Read every value below as a machine-learned estimate of what the stated method would give, not as a calculation or measurement. Some random noise has been added.

If estimated r2SCAN is used for the interface between Au(001) and scheelite-type CaWO4(001) containing P at a coverage of 1/3 ML (remark: not checked against measurements), the resulting relaxed work of separation (cost per unit area of detaching the film, with the impurity on the more favourable face) is about 0.2 J/m2.
Within estimated r2SCAN+rVV10, the film-substrate work of separation (including relaxation, with the impurity remaining on the surface where it is more stable) for the Ir(001)/NaF(001) (rock salt structure) boundary decorated with H impurities at 9.6e14 cm⁻² (remark: this method failed a lab check: a work of adhesion's change between two substrates) comes to about 0.4 J/m².
Q: What is the estimated r2SCAN dopant segregation energy (best interface site relative to the semiconductor interior, negative if the interface is preferred) for substitutional Bi on the Si site at the interface between YGa6 (relaxed from COD 1523759) and Si(111) (remark: an idealized interface)? A: -0.8 eV.
The segregation energy (final minus initial energy as the dopant leaves the semiconductor interior for the best interface site) that estimated r2SCAN assigns to a single As atom replacing Ge at the boundary between Ge(110) and a film of YSi (remark: an idealized interface) is -1.3 eV.
As for the Ag_i defect where CaAl2 meets Si(001) (remark: an idealized interface), the energy of segregation (dopant at the optimal interface site minus dopant in the semiconductor) with estimated r2SCAN comes out at about -2.6 eV.
Checked the estimated HSE06 pairing energy (isolated neutral defects minus neutral pair, positive if bound) for the 1NN complex of interstitial B with Cu at an interstitial site in HfZrO4 and got about -0.4 eV.
Turning to interstitial Mn at the YGe/Si(111) interface (remark: an idealized interface), the estimated r2SCAN segregation energy (best interface site versus semiconductor bulk, negative values favour pile-up) amounts to -1.60 eV.
Within the estimated HSE06 approximation, the association energy (energy released on pairing, with all species neutral) for the Hf_Ga substitutional defect in the first coordination shell of one vanadium atom in place of a host Zn atom in crystalline InGaZnO4, with Ga and Zn ordered in rows takes the value 0.2 eV.
The defect-pair binding energy for the Na_Ge substitutional defect immediately neighbouring one Al atom in place of a host Ge atom in SiGe (remark: all defects neutral), according to estimated HSE06, is 0.6 eV.
Turning to the Sc interstitial at the interface that Si(111) forms with Mo3Ga (remark: an idealized interface), the estimated r2SCAN interfacial dopant segregation energy amounts to -2.6 eV.
Question: For the nearest-neighbour configuration of Ca occupying one Al site and substitutional Bi on the N site in AlN (P63mc), what is the neutral-pair binding energy in estimated HSE06? Answer: 0.9 eV.
For the Be-on-Ge substitution at the interface of Sb (arsenic type) on Ge(110) (remark: an idealized interface), we find the estimated r2SCAN interface segregation energy (referenced to the dopant inside the semiconductor, negative if the best interface site attracts it) to be -0.2 eV.
